# Values estimated by a neural network (not simulated directly)

We ran ML-r²SCANh on ReZrCa2N5 in R-3m, No. 166 and found that its ε(0) is 28.9. When Zn4MgSe5 in R3m, No. 160 is calculated with ML-r²SCAN and r²SCAN+rVV10, the ε(0) is 8.7. We ran ML-r²SCAN and r²SCAN+rVV10 on BeAg2SiTe3Se in Cm, No. 8 and found that its ε(0) is 10.6. We ran ML-r²SCANh on Mo2Li2O7 in C2, No. 5 and found that its ε(0) is 8.2. We ran ML-r²SCAN and r²SCAN+rVV10 on Np2Ca4Li2Si3O18 in C2/m, No. 12 and found that its ε(0) is 11.2. We ran ML-r2SCAN on Zr3Sc4O12 in P-1, No. 2 and found that its ε(0) is 25.4. We ran ML-r2SCAN on Be12Sb4O21 in R-3m, No. 166 and found that its ε(0) is 8.8. We ran ML-r2SCAN on Ca2Fe2O5 in Pm and found that its ε(0) is 20.8. When ZrOTe in P2_13, No. 198 is calculated with ML-r2SCAN, the ε(0) is 21.6. When Cs2Hf3O8 in P-1, No. 2 is calculated with ML-r2SCAN, the ε(0) is 10.4. We ran ML-r²SCANh on Tl2RaB2O7 in Cc, No. 9 and found that its ε(0) is 14.2. When Mg2Na14S9 in P-3, No. 147 is calculated with ML-r2SCAN, the ε(0) is 7.1. We ran ML-r2SCAN on GdErTe2W2SO14 in C2/m and found that its ε(0) is 13.7. We ran ML-r²SCAN and r²SCAN+rVV10 on AgCaAs in P6_3mc, No. 186 and found that its ε(0) is 21.4. When CsCuPTe2Se in P21/c is calculated with ML-r²SCAN and PBEsol+U, the ε(0) is 10.3. When Ca8Al2Si2Ru7O36 in P-1, No. 2 is calculated with ML-r²SCAN and PBEsol+U, the ε(0) is 21.6. When Ag3GdO3 in R-3c is calculated with ML-r2SCAN, the ε(0) is 13.6. We ran ML-r²SCAN+U, with HSE06's ε∞ on Tc3Zn2Mn3Mg4O15 in Cc, No. 9 and found that its ε(0) is 12.2. When HgErRbTe3 in Cmcm, No. 63 is calculated with ML-r²SCAN and r²SCAN+rVV10, the ε(0) is 14.2. We ran ML-r2SCAN on Sn3Ca2O8 in P6_3mc, No. 186 and found that its ε(0) is 9.2. When TlRb2HoAs2O8 in P3m1, No. 156 is calculated with ML-r2SCAN, the ε(0) is 12.7. When NiAs2O6 in C2/c is calculated with ML-r²SCAN+U and HSE06, the ε(0) is 7.1. When Ag3YOCl4 in P4/nmm, No. 129 is calculated with ML-r2SCAN, the ε(0) is 13.5. When TlSe2 in C2/m, No. 12 is calculated with ML-r2SCAN, the ε(0) is 27.4.